A fitted model's guesses (not simulated directly)

[ML-r2SCAN+rVV10 with HSE06 band edges] Cu3Au(111) on BeO(10−10) (wurtzite structure): electron barrier height = 5.48 eV
[ML-r2SCAN+rVV10 with HSE06 band edges] In(101)–BaO(001) interface: electron barrier height = 0.90 eV
[ML-r2SCAN+rVV10 with HSE06 band edges] Sr(111)–GaPO₄(011̄2) interface: electron barrier height = 1.67 eV
[ML-r2SCAN+rVV10 with HSE06 band edges] Hf(0001)–Ta₂O₅(100) interface: electron barrier height = 0.73 eV
[ML-r2SCAN+rVV10 with HSE06 band edges] Cu(001)–corundum-type Ga₂O₃(011̄2) interface: electron barrier height = 1.34 eV
[ML-r2SCAN+rVV10 with HSE06 band edges] K(110) on SiO2(101) (α-cristobalite structure): electron barrier height = 1.79 eV
[ML-r2SCAN+rVV10 with HSE06 band edges] Ni(001)–NaF(001) interface: electron barrier height = 3.70 eV
[ML-r2SCAN+rVV10 with HSE06 band edges] CuAu(101)–YVO₄(100) interface: electron barrier height = 0.49 eV
[ML-r2SCAN+rVV10 with HSE06 band edges] NiAl(110)–Sc₂Si₂O₇(110) interface: electron barrier height = 1.79 eV
[ML-r2SCAN+rVV10 with HSE06 band edges] Au(001) on La2SiO5(−101) (X1 oxyorthosilicate structure): electron barrier height = 3.55 eV
[ML-r2SCAN+rVV10 with HSE06 band edges] Mg(0001)–Y₂SiO₅(001) interface: electron barrier height = 2.09 eV
[ML-r2SCAN+rVV10 with HSE06 band edges] Cu(001)–ThO₂(111) interface: electron barrier height = 2.36 eV